A fitted model's guesses for known or invented materials (not calculations)

At the ML-r2SCAN+rVV10 with HSE06 band edges level, orthorhombic ZnGeN2(100)/trigonal HfS2(0001) shows a band offset VBM(ZnGeN2) − VBM(HfS2) of -0.08 eV.
According to ML-r2SCAN+rVV10 with HSE06 band edges, F-43m GaAs(100) on Pnma CsPbBr3(010) has a band offset VBM(GaAs) − VBM(CsPbBr3) of 0.56 eV.
According to ML-r2SCAN+rVV10 with HSE06 band edges, perovskite PrScO3(100)/cubic Rb2TeCl6(100) (remark: 4f levels left out) has a band offset VBM(PrScO3) − VBM(Rb2TeCl6) of 0.10 eV.
At the ML-r2SCAN+rVV10 with HSE06 band edges level, β-TeO3(01-12)/cubic Si(110) shows a band offset VBM(TeO3) − VBM(Si) of -2.61 eV.
According to ML-r2SCAN+rVV10 with HSE06 band edges, P-3m1 MgO2H2(0001) on R-3m RbErS2(10-14), fit 2 (remark: 4f levels left out) has a band offset VBM(MgO2H2) − VBM(RbErS2) of -1.74 eV.
At the ML-r2SCAN+rVV10 with HSE06 band edges level, cubic PtP2(100)/tetragonal AgGaS2(101) shows a band offset VBM(PtP2) − VBM(AgGaS2) of 0.44 eV.
According to ML-r2SCAN+rVV10 with HSE06 band edges, rhombohedral KLuS2(10-14)/orthorhombic Na3AgO2(110) has a band offset VBM(KLuS2) − VBM(Na3AgO2) of -0.37 eV.
According to ML-r2SCAN+rVV10 with HSE06 band edges, hexagonal MoS2(0001)/orthorhombic YAlO3(001) has a band offset VBM(MoS2) − VBM(YAlO3) of 1.77 eV.
At the ML-r2SCAN+rVV10 with HSE06 band edges level, rhombohedral Sr3P2O8(01-15)/rhombohedral NaRhO2(10-14) shows a band offset VBM(Sr3P2O8) − VBM(NaRhO2) of -2.75 eV.
According to ML-r2SCAN+rVV10 with HSE06 band edges, Pn-3m Cu2O(111) on Fm-3m CaTe(100) has a band offset VBM(Cu2O) − VBM(CaTe) of -0.18 eV.
According to ML-r2SCAN+rVV10 with HSE06 band edges, α-Mg3Sb2(0001)/tetragonal LaCuOS(001) has a band offset VBM(Mg3Sb2) − VBM(LaCuOS) of 0.95 eV.
At the ML-r2SCAN+rVV10 with HSE06 band edges level, F-43m BN(110) on Pna21 ZnP2(100) shows a band offset VBM(BN) − VBM(ZnP2) of -2.31 eV.
According to ML-r2SCAN+rVV10 with HSE06 band edges, tetragonal NbO2(100)/tetragonal MgF2(100) has a band offset VBM(NbO2) − VBM(MgF2) of 6.12 eV.
According to ML-r2SCAN+rVV10 with HSE06 band edges, Fm-3m MnO(100) on F-43m GaN(100) has a band offset VBM(MnO) − VBM(GaN) of -0.03 eV.
At the ML-r2SCAN+rVV10 with HSE06 band edges level, antifluorite Be2C(111)/trigonal Ge2Sb2Te5(0001) shows a band offset VBM(Be2C) − VBM(Ge2Sb2Te5) of 0.23 eV.
At the ML-r2SCAN+rVV10 with HSE06 band edges level, Pm-3m KNiF3(100) on P4/n SrBr2(001) shows a band offset VBM(KNiF3) − VBM(SrBr2) of -1.60 eV.